Values estimated by a neural network for known or invented materials:

We ran ML-DFT-r2SCAN on an InBi/GaAs(110) Schottky junction and found that its areal energy density of the interface is 0.54 J/m².

We ran ML-DFT-r2SCAN on a V2C/Cd2SeTe(001) Schottky junction and found that its areal energy density of the interface is 1.26 J/m².